* In3Zn2CdLi3Sb3P3 (space group Pmm2): ML-DFT (r2SCAN) shear modulus 31 GPa